# Properties predicted by machine learning for materials that may not exist (not first-principles results)

Sc4Ga14WN20 (R-3m), N vacancy; ML-DFT-HSE06 (remark: further charges may be stable); E(+/0) - E_VBM 1.73 eV
ZrV2O7 (Pa-3); ML-r2SCAN+U; static dielectric constant ε_0 17.1
junction between K0.5Ag0.5TaO3 and sodium antimonate on a (001) KTa0.5Sb0.5O3 substrate; an ML model of a dielectric-dependent hybrid with spin–orbit coupling (remark: this method failed a lab check); VBM of K0.5Ag0.5TaO3 relative to NaSbO3 0.74 eV
Ba2SrInNi3Ag2Ge6 (Cm); ML-DFT-r2SCAN; rigidity modulus 32.0 GPa
MoWS2O12 (P2_1), (10-2) surface plane; ML-r2SCAN+U; ionization potential (IP) 9.06 eV
C8H20N2RhO6 (C2/c); ML-r2SCAN+rVV10; hole mass 22.0 m_e
Zr2Te8P13Pt3 (P-43m), tellurium vacancy (Va_Te) diffusion, ion charge: -2, path: the easiest; ML-r2SCAN+rVV10 on a learned potential's paths; barrier height for migration 1.42 eV
Co4Ni3Pt (P-6m2), (10-10) surface plane; ML-DFT-r2SCAN; vacuum work function 4.81 eV
CdS (F-43m), Cd and S on each other's sites, charge: 0; ML-DFT-r2SCAN; antisite pair formation energy (nearby sites) 6.17 eV
HfZr2TiN2 (Amm2); ML-DFT-r2SCAN; B_0 184 GPa
ZrPdO3 (Pm-3m); ML-r2SCAN+rVV10; conduction-band effective mass 0.51 m_e
La4AuC (C2/c), lanthanum vacancy (Va_La) diffusion, path: the easiest; ML-r2SCAN on a learned potential's paths; barrier height for migration 0.56 eV